crystal  method  remark  average atomic coordination
a-WZrFe (atomic ratio W:Zr:Fe = 62:31:7)  ML-r2SCAN  a learned potential made the glass  12.7
amorphous Si46As17Se37  ML-r²SCAN+rVV10  a learned potential made the glass  3.1
melt-quenched amorphous C:H (57 at.% C and 43 at.% H, 2.166 g/cm3)  ML-r²SCAN+rVV10  a learned potential made the glass; the potential biases the coordination  3.6
amorphous Ni88P12  ML-r2SCAN  a learned potential made the glass  12.1